Estimates for ideal, clean interfaces

trigonal CaI2(0001) on a tetragonal WO3(001) substrate by ML-estimated r2SCAN+rVV10 → work of separation 0.17 J/m²